# ML estimates for possibly hypothetical materials (not simulated directly)

When a La<sub>3</sub>Sn<sub>7</sub>/ZnS(001) Schottky contact is calculated with ML-r2SCAN, the interface energy is -0.58 J/m².
We ran an ML model of a dielectric-dependent hybrid+SOC on the interface of La<sub>x</sub>Bi<sub>1−x</sub>YO<sub>3</sub> (x = 0.5) with PbHfO<sub>3</sub>, pseudomorphic on LaAl<sub>0.5</sub>Ga<sub>0.5</sub>O<sub>3</sub>(001) (remark: this method failed a lab check) and found that its electron barrier from the first layer into the second is -1.01 eV.